According to ML-r2SCAN+rVV10, the Cu2MoS4 bilayer (remark: this method failed a lab check) has a work of adhesion (W_ad) of 0.28 J/m². At the ML-r2SCAN+rVV10 level, the Ta2PdTe6 bilayer (remark: this method failed a lab check) shows a work of adhesion (W_ad) of 0.35 J/m². At the ML-r2SCAN+rVV10 level, the Ta3SiTe6 bilayer (remark: this method failed a lab check) shows a work of adhesion (W_ad) of 0.36 J/m². According to ML-r2SCAN+rVV10, the Na2Pt(OH)6 bilayer (remark: this method failed a lab check) has a work of adhesion (W_ad) of 0.62 J/m². According to ML-r2SCAN+rVV10, the TiS5 bilayer (remark: this method failed a lab check) has a work of adhesion (W_ad) of 0.29 J/m². At the ML-r2SCAN+rVV10 level, the CrAgP2S6 bilayer (remark: this method failed a lab check) shows a work of adhesion (W_ad) of 0.25 J/m². At the ML-r2SCAN+rVV10 level, the SbS2 bilayer (remark: this method failed a lab check) shows a work of adhesion (W_ad) of 0.32 J/m². At the ML-r2SCAN+rVV10 level, the BiSe2 bilayer (remark: this method failed a lab check) shows a work of adhesion (W_ad) of 0.34 J/m². At the ML-r2SCAN+rVV10 level, the YScTe6 bilayer (remark: this method failed a lab check) shows a work of adhesion (W_ad) of 0.38 J/m². At the ML-r2SCAN+rVV10 level, the Nb2CdS4 bilayer (remark: this method failed a lab check) shows a work of adhesion (W_ad) of 0.39 J/m². According to ML-r2SCAN+rVV10, the Mg(OH)2 bilayer (remark: this method failed a lab check) has a work of adhesion (W_ad) of 0.55 J/m². According to ML-r2SCAN+rVV10, the SnSeS bilayer (remark: this method failed a lab check) has a work of adhesion (W_ad) of 0.25 J/m². At the ML-r2SCAN+rVV10 level, the TaIrTe4 bilayer (remark: this method failed a lab check) shows a work of adhesion (W_ad) of 0.35 J/m². At the ML-r2SCAN+rVV10 level, the Ta2NiSe6 bilayer (remark: this method failed a lab check) shows a work of adhesion (W_ad) of 0.34 J/m². According to ML-r2SCAN+rVV10, bilayer TaSe (remark: this method failed a lab check) has a work of adhesion (W_ad) of 0.50 J/m². According to ML-r2SCAN+rVV10, the Ta2Pd3Te5 bilayer (remark: this method failed a lab check) has a work of adhesion (W_ad) of 0.35 J/m².